Values estimated by a neural network for possibly hypothetical materials (not first-principles results)

[ML-HSE06 + SOC] In0.3125Ga0.6875As0.75Sb0.25/Zn0.625Mg0.375Se0.75Te0.25 on Ge0.90625Sn0.09375(001) (remark: this method failed a lab check): electron barrier from the first layer into the second = 0.57 eV
[ML-HSE06 + SOC] Hg0.375Cd0.5Mg0.125S0.1875Se0.25Te0.5625/InAs0.75P0.25 on InP(001) (remark: this method failed a lab check): electron barrier from the first layer into the second = -0.10 eV
[ML-HSE06 + SOC] junction between MgTe and In0.1875Ga0.8125As0.75P0.25, pseudomorphic on In0.875Al0.125P(001) (remark: this method failed a lab check): electron barrier from the first layer into the second = -0.91 eV
[ML-HSE06 + SOC] junction between Si0.9375Sn0.0625 and In0.75Ga0.25P, pseudomorphic on Si0.75Ge0.25(001) (remark: this method failed a lab check): electron barrier from the first layer into the second = 0.27 eV